Values estimated by a neural network (not first-principles results)

ML-r²SCAN shifted to the HSE06 gap run on monoclinic YInS3 (yttrium indium sulfide) in No. 11 finished: Δn (long-wavelength limit) = 0.082
ML-r²SCAN run on ErMoB2 in Pnma finished: longitudinal speed of sound = 6.28 km s⁻¹
ML-r²SCAN+U run on triclinic BaCo4InO7 (barium cobalt indium oxide) in No. 1 finished: vibrational Helmholtz free energy at 298 K = 19 meV atom⁻¹
ML-r²SCAN run on monoclinic Hf3Pd4B4 (hafnium palladium boride) in No. 6 finished: single-crystal elastic constant C66 = 136.4 GPa
ML-r²SCAN+U run on VThRuO6 in P42nm finished: hole effective mass along c = 6.1 m_e
ML-r²SCAN+rVV10 run on monoclinic Eu4Si4Cl3 in No. 12 finished: K = 47 GPa
ML-r²SCAN run on orthorhombic La2PtO4 (lanthanum platinum oxide) in No. 64, T = 300 K finished: median group velocity of heat-carrying phonons = 2.59 km s⁻¹
ML-r²SCAN+rVV10 run on monoclinic Ba2AlSiP in No. 11 finished: crystallographic density D_x = 3.78 g/cm³